formula	space group	theory	bulk modulus [GPa]
Ti3Eu4Sm2SO	#115	ML-r2SCAN+rVV10	49.9
Bi7Cu8Zr4Y28As	#11	ML-DFT (r2SCAN)	62
Nb2Mn3Ge	P63/mmc	ML-DFT (r2SCAN)	136
Pd9CuIn3Mg13Ho	#65	ML-DFT (r2SCAN)	83
AgPt6Ta	#123	ML-DFT (r2SCAN)	246
Ir2Sc2FeK3O9	#194	ML-DFT (r2SCAN)	140
Mg7BSe6	#198	ML-DFT (r2SCAN)	46.7
CuNiSr2N	#123	ML-DFT (r2SCAN)	66